Within ML-r2SCAN, trigonal magnesium nickel rhodium germanide MgNiRhGe (space group P-3m1) is found to have a modulus of rigidity of 56 GPa. Within ML-r2SCAN, rhombohedral intermetallic Sc2Y4Pt4Sn5 (space group R3m) is found to have a heat of formation of -1.14 eV/atom. Within ML-r2SCAN with HSE06's shift, amorphous Sb48Al36B16 oxide (remark: a learned potential made the glass; this method failed a lab check) is found to have an estimated Tauc band gap of 3.52 eV. cubic Ga4Sb3P (space group P-43m) was studied in ML-r2SCAN+rVV10, where its average linear thermal expansivity at T = 300 K equals 6.5 10⁻⁶/K. Within ML-r2SCAN+D3, amorphous Si15Ge6Se69S10 (remark: a learned potential made the glass) is found to have an estimated band gap excluding tail states of 1.92 eV. Within ML-r2SCAN+rVV10, Fm-3m CoSi2(111) on R-3c WO3(0001) (remark: this method failed a lab check) is found to have a W_sep of 1.46 J/m2. Pna21 BiInO3(010) deposited on Fm-3m SrS(100) was studied in ML-r2SCAN+rVV10 (remark: this method failed a lab check), where its W_sep equals 0.83 J/m2. melt-quenched amorphous NiW (atomic ratio Ni:W = 53:47) was studied in ML-r2SCAN (remark: a learned potential made the glass; the modulus is about 15% above a fully relaxed glass's), where its Young's modulus E equals 185 GPa. Within ML-r2SCAN+rVV10, Cu(111)/ZnWO4(010) (remark: this method failed a lab check) is found to have a W_sep of 0.84 J/m2. Within ML-r2SCAN, orthorhombic iron vanadium telluride FeVTe4 (space group Pmn21) is found to have an intrinsic resistivity at 300 K of 136 uOhm cm. rhombohedral intermetallic Ca3Au2Ga7 (space group R-3m) was studied in ML-r2SCAN, where its bulk modulus equals 70 GPa. Within ML-r2SCAN, orthorhombic VBi2TeO8 (space group Cmmm) is found to have a bulk modulus of 147 GPa. orthorhombic TiMn3Nb6Sn3Ru9 (space group Cmmm) was studied in ML-r2SCAN, where its bulk modulus equals 216 GPa. Within ML-r2SCAN with HSE06's shift, glassy ZnSbTeSe (atomic ratio Zn:Sb:Te:Se = 12:45:16:27) (remark: a learned potential made the glass; this method failed a lab check) is found to have an estimated Tauc band gap of 0.64 eV. The (102) surface of Ga32As8P23N (space group I222) was studied in ML-r2SCAN, where its surface energy equals 0.87 J/m2. rhombohedral sodium lithium ytterbium sulfide NaLiYb2S4 (space group R-3m) was studied in ML-r2SCAN, where its bulk modulus equals 49.4 GPa.